Properties predicted by machine learning for known or invented materials (not calculations).

an ML model of the study of a defect (r2SCAN+rVV10, against HSE06's band edges, with one trapped carrier's self-interaction removed) run on Cd4TeSe3 [Pmm2], Li on Cd's site (remark: further charges may be stable) finished: mid-gap defect formation energy in the most favourable chemical-potential limit = 0.42 eV
an ML model of the study of a defect (r2SCAN+rVV10, against HSE06's band edges, with one trapped carrier's self-interaction removed) run on rhombohedral O6TiZr2 [#148], H(i) (remark: further charges may be stable) finished: mid-gap defect formation energy in the most favourable chemical-potential limit = 0.12 eV
ML-r2SCAN with HSE06 band edges run on trigonal Cs2F6Pb [#164], S(F), at the defect's most favorable μ limit (remark: further charges may be stable) finished: defect formation energy at mid-gap = 3.92 eV
ML-r2SCAN+rVV10 with HSE06 band edges run on monoclinic Cd2Mg2SeTe3 [#5], H(i), at the defect's most favorable μ limit (remark: further charges may be stable) finished: defect formation energy at mid-gap = 1.92 eV
ML-r2SCAN with HSE06 band edges run on GaAl4P5 [Imm2], Si on Ga's site, in the growth that favours it most (remark: further charges may be stable) finished: defect formation energy at mid-gap = -0.12 eV
ML-r2SCAN with HSE06 band edges run on tetragonal barium orthotitanate [#139], V(O), at the defect's most favorable μ limit (remark: further charges may be stable) finished: defect formation energy at mid-gap = -2.68 eV
ML-r2SCAN with HSE06 band edges run on trigonal B4SSe11W4 [#164], W(i), at the defect's most favorable μ limit (remark: further charges may be stable) finished: defect formation energy at mid-gap = 5.71 eV
ML-r2SCAN with HSE06 band edges run on hexagonal BCa3O3P [#194], V(P), at the defect's most favorable μ limit (remark: further charges may be stable) finished: defect formation energy at mid-gap = 1.49 eV
an ML model of the study of a defect (r2SCAN, against HSE06's band edges) run on K2Pt3S4 [Fmmm], As on S's site (remark: further charges may be stable) finished: mid-gap defect formation energy in the most favourable chemical-potential limit = 0.84 eV
ML-r2SCAN with HSE06 band edges run on monoclinic CdInLiS3 [#8], V(In), at the defect's most favorable μ limit (remark: further charges may be stable) finished: defect formation energy at mid-gap = 2.75 eV
ML-r2SCAN with HSE06 band edges run on Sr2Zn(OH)6 [P21/c], V on Zn's site, in the growth that favours it most (remark: further charges may be stable) finished: defect formation energy at mid-gap = 0.87 eV
ML-r2SCAN with HSE06 band edges run on hexagonal gallium phosphide [#186], Fe(Ga), at the defect's most favorable μ limit (remark: further charges may be stable) finished: defect formation energy at mid-gap = 1.18 eV
ML-r2SCAN with HSE06 band edges run on monoclinic Cu3OPSe3 [#8], F(Se), at the defect's most favorable μ limit (remark: further charges may be stable) finished: defect formation energy at mid-gap = 1.27 eV
an ML model of the study of a defect (r2SCAN, against HSE06's band edges) run on triclinic GeO6Y2Zn [#2], O(i) (remark: further charges may be stable) finished: mid-gap defect formation energy in the most favourable chemical-potential limit = 2.21 eV
ML-r2SCAN with HSE06 band edges run on triclinic Al2O5Zr [#2], Zr(Al), at the defect's most favorable μ limit (remark: further charges may be stable) finished: defect formation energy at mid-gap = -0.43 eV
ML-r2SCAN with HSE06 band edges run on MgHfO3 [R-3], S on O's site, in the growth that favours it most (remark: further charges may be stable) finished: defect formation energy at mid-gap = 1.80 eV
ML-r2SCAN+rVV10 with HSE06 band edges run on monoclinic Ag2GeHgS2Te2 [#5], F(Te), at the defect's most favorable μ limit (remark: further charges may be stable) finished: defect formation energy at mid-gap = 0.88 eV
ML-r2SCAN with HSE06 band edges run on monoclinic ILuO3S [#11], V(O), at the defect's most favorable μ limit (remark: further charges may be stable) finished: defect formation energy at mid-gap = 1.55 eV
ML-r2SCAN+rVV10 with HSE06 band edges run on tetragonal AsIn2P [#122], Li(In), at the defect's most favorable μ limit (remark: further charges may be stable) finished: defect formation energy at mid-gap = 1.80 eV
an ML model of the study of a defect (r2SCAN, against HSE06's band edges, with one trapped carrier's self-interaction removed) run on TiSnO4 [Cmmm], Al on Ti's site (remark: further charges may be stable) finished: mid-gap defect formation energy in the most favourable chemical-potential limit = 0.57 eV
ML-r2SCAN with HSE06 band edges run on trigonal yttrium oxyselenide [#164], Y(i), at the defect's most favorable μ limit (remark: further charges may be stable) finished: defect formation energy at mid-gap = 3.69 eV
an ML model of the study of a defect (r2SCAN, against HSE06's band edges) run on hexagonal Ca3GaNa3P4 [#186], Si(Ga) (remark: further charges may be stable) finished: mid-gap defect formation energy in the most favourable chemical-potential limit = 0.29 eV
ML-r2SCAN with HSE06 band edges run on hexagonal BeKO9P3 [#188], K(Be), at the defect's most favorable μ limit (remark: further charges may be stable) finished: defect formation energy at mid-gap = 1.42 eV
an ML model of the study of a defect (r2SCAN+rVV10, against HSE06's band edges) run on orthorhombic Ge2SSe [#26], C(Ge) (remark: further charges may be stable) finished: mid-gap defect formation energy in the most favourable chemical-potential limit = 2.40 eV